compound & symmetry & functional & density [g/cm³] \\
\hline
Hf2NiS4 & Cm, #8 & ML-DFT-r2SCAN & 6.80 \\